Surrogate-model predictions for real and hypothetical materials

Mg6MnO8 [Fm-3m] / ML-r²SCAN / speed of longitudinal sound waves: 9.00 km/s
Os4Ga3PdSr2 [Pmmn] / ML-r²SCAN / unscreened Drude plasma energy: 3.06 eV
Co23La6 [Fm-3m] / ML-r²SCAN / vibrational Helmholtz energy A_vib at 1000 K: -411 meV/atom
B3VSb2(PO4)6 [R3] / ML-r2SCAN+U / effective mass of electrons in the (001) plane: 33 m_e
ZnAuLaSr [Amm2] / ML-r²SCAN / elastic tensor component C66: 18.3 GPa
Nb3Y11O24 [P1] / ML-HSE06 / electronic contribution to the polarizability: 60.1 Å³ per formula unit
AuSn4La2Ge3 [P-4m2] / ML-r²SCAN / elastic tensor component C66: 20.3 GPa
PdTiSb2 [P4/nmm] / ML-r²SCAN / elastic tensor component C33: 148 GPa